Machine-learning estimates, not calculations

According to ML-estimated r2SCAN+rVV10, a HfO2 (010) [Pbca]/orthorhombic CdP2 (100) stack has a W_sep of 1.09 J/m².